Estimates, from a fitted model

For each compound: ML-estimated band gap [eV]; ML-estimated melting point [K]
Cs₂Te₀.₉₄N₀.₀₆Br₄I₂ (#225): 1.8 822
Sc₄TeSe₂O₁₃: 4.4 1561
Cu₄Ti₃Gd₂O₁₃: 2.0 1721
Ge2HgSe4: 1.8 794
P₀.₉As₀.₁: 0.39 861
BaZr₂H₈Os: 1.8 1345
Sm₂Ga₀.₃₃B₀.₉Al₀.₁S₅: 2.5 1465
LaH₁.₄₅F₁.₄₅: 4.3 1411
Sr₀.₆₁Ba₀.₃₉TiO₃: 3.4 2044
Al₀.₁₂In₀.₅Ga₀.₃₈As₀.₈P₀.₂: 1.3 1235
Y2Te3: 1.1 1798
NaCeGe₂S₆: 2.2 1211
LiEu0.75Ba0.25AsS3 (P21/c): 1.9 1040
Re3Ge2C9O9: 3.2 929
Na2Ge(AsSe3)2 (P-3): 1.7 688
BaLa₀.₉₇Tb₀.₀₃Fe₂O₅.₉₁: 1.5 1744
Ba₃Cu₂Br₂O₄: 1.7 1459
Sn₂TiNa₂S₇: 1.7 907
Mg₃BCCl₂N: 3.6 1325
EuCu2O2: 2.2 1514
La₀.₉₈Fe₀.₈₅Ti₀.₁₅O₃: 2.2 1963
Si₀.₉₇Ge₀.₀₃O₂: 8.4 1457
CeOS₂Sb: 1.0 1413
BaGa₃.₆Al₀.₄Se₇: 2.8 1283
Al₅Te₃As₃: 1.8 1488
Ca2CuSi2O7: 3.5 1706
Cu₂Fe₃BAs₄O₁₈: 2.5 1220
Li2HfTe0.4W0.6O6: 3.6 1602
La₄Li₂Te₇: 1.2 1497
NbK3Se4: 2.5 1061
Cu₂Tl₂NbSe₄: 1.7 1060
CaCuPO₄F: 3.3 1421